Surrogate-model predictions

We ran ML-predicted HSE06 on the W–Al complex (W_Zr–Al_Zr) in monoclinic ZrO2 [P21/c] and found that its binding energy of the complex (> 0 is attractive) for (Al_Zr-W_Zr)^{+1} formed from Al_Zr^{-1} + W_Zr^{+2} is 0.74 eV.
We ran ML-HSE06 on Mn on Ga's site next to a vacancy of O in beta-Ga2O3 [C2/m] and found that its binding energy of the complex (> 0 is attractive) for (Mn_Ga-V_O)^{+3} formed from Mn_Ga^{+1} + V_O^{+2} is -0.66 eV.
When the C–Al complex (C_O–Al_Y) in cubic Y2O3 is calculated with ML-predicted HSE06 (remark: shallow levels aren't counted), the donor level (+1/0) above E_v is 3.51 eV.
When In on Zr's site next to Te on O's site in HfZrO4 [Pc] (an ordered alloy) is calculated with estimated HSE06 (remark: shallow levels aren't counted), the transition level (+5/+3) above E_v is 1.06 eV.
We ran ML-HSE06 on the Na–vacancy complex (Na_i–V_Ga) in hexagonal GaN and found that its binding energy of the complex (> 0 is attractive) for E_F = E_v + E_g/2 is 2.34 eV.
When Mg on Ga's site next to interstitial Be in zinc-blende GaAs [F-43m] is calculated with ML-predicted HSE06, the binding energy of the complex (> 0 is attractive) for (Mg_Ga-Be_i)^{+1} formed from Mg_Ga^{-1} + Be_i^{+2} is 0.9 eV.
We ran ML-estimated HSE06 on the Zn–Be complex (Zn_Al–Be_Al) in theta-Al2O3 (remark: shallow levels aren't counted) and found that its double acceptor level (−1/−2) above E_v is 1.82 eV.
When the Be–Al complex (Be_i–Al_Mg) in periclase (MgO) is calculated with estimated HSE06 (remark: shallow levels aren't counted), the donor level (+1/0) above E_v is 6.53 eV.
We ran ML-estimated HSE06 on the In–Be complex (In_Si–Be_Si) in c-Si and found that its binding energy of the complex (> 0 is attractive) for (Be_Si-In_Si)^{-1} formed from Be_Si^{-2} + In_Si^{0} + h⁺ is 1.01 eV.
When the Si–In complex (Si_W–In_W) in 2H-WSe2 is calculated with ML-predicted HSE06 (remark: shallow levels aren't counted), the triple acceptor level (−2/−3) above E_v is 1.1 eV.
We ran estimated r²SCAN on V_Hf-mediated B_Hf diffusion in polar orthorhombic HfO2 (5- charge state) and found that its migration barrier is 2.35 eV.
We ran estimated r²SCAN on Si_i migration in wurtzite AlN (2- charge state) and found that its migration barrier is 1.39 eV.
We ran ML-estimated r²SCAN on Zr_i migration in zincblende CdTe (4+ charge state) and found that its migration barrier is 1.55 eV.
When Sn on Si's site next to interstitial C in α-quartz SiO2 [P3221] is calculated with surrogate HSE06, the binding energy of the complex (> 0 is attractive) for (Sn_Si-C_i)^{+1} formed from Sn_Si^{0} + C_i^{+1} is 0.59 eV.
We ran ML-HSE06 on the S–Ge complex (S_O–Ge_Ti) in anatase TiO2 [I41/amd] and found that its binding energy of the complex (> 0 is attractive) for (Ge_Ti-S_O)^{+2} formed from Ge_Ti^{0} + S_O^{+2} is 0.43 eV.
We ran estimated r²SCAN on Cu_i migration in hexagonal BN (1- charge state) and found that its migration barrier is 0.15 eV.
We ran ML-predicted HSE06 on the Sn–Cd complex (Sn_Zn–Cd_Zn) in wurtzite ZnO [P63mc] and found that its binding energy of the complex (> 0 is attractive) for (Cd_Zn-Sn_Zn)^{+2} formed from Cd_Zn^{0} + Sn_Zn^{+2} is 0.12 eV.
We ran estimated HSE06 on the P–Mg complex (P_O–Mg_In) in bixbyite In2O3 and found that its binding energy of the complex (> 0 is attractive) for (Mg_In-P_O)^{+4} formed from Mg_In^{-1} + P_O^{+5} is 2.93 eV.
When Pd on Si's site next to interstitial O in zinc-blende SiGe [F-43m] (an ordered alloy) is calculated with estimated HSE06, the binding energy of the complex (> 0 is attractive) for neutral pair from neutral constituents is 0.36 eV.
When the O–Sc complex (O_i–Sc_Si) in 4H-SiC is calculated with ML-predicted HSE06 (remark: shallow levels aren't counted), the acceptor level (0/−1) above E_v is 1.07 eV.
When Pd migration by the interstitial mechanism in La2O3 [P-3m1] (hexagonal, charge +2) is calculated with estimated r²SCAN, the migration barrier is 1.56 eV.
When the Sb–Hf complex (Sb_Cu–Hf_Cu) in cuprite (Cu2O) is calculated with ML-predicted HSE06, the binding energy of the complex (> 0 is attractive) for (Hf_Cu-Sb_Cu)^{+2} formed from Hf_Cu^{+1} + Sb_Cu^{+1} is -0.23 eV.
When interstitial vanadium diffusion in bulk 2H-WS2 (2+ charge state) is calculated with ML-predicted r²SCAN, the migration barrier is 1.5 eV.
When Ag migration by the vacancy mechanism in TiC [Fm-3m] (rock-salt, on Ti's site, paired with a vacancy of Ti) is calculated with ML-predicted r²SCAN, the migration barrier is 4.97 eV.